A fitted model's guesses for possibly hypothetical materials.

When tetragonal AgLaOS(001) with a γ′-Cu$_{3}$Al(100) overlayer is calculated with ML-r2SCAN+rVV10, the interface dipole potential is 0.68 eV.